Estimated by a model fitted to DFT

| Compound | Functional | Remark | Work of separation [J/m²] |
|---|---|---|---|
| MnPt(110)/Sr2Nb2O7(010) interface | estimated r2SCAN+rVV10 | this method failed a lab check: work of separation | 1.09 |
| Ir(100)/La2O2S(0001) interface | estimated r2SCAN+rVV10 | this method failed a lab check: work of separation | 1.64 |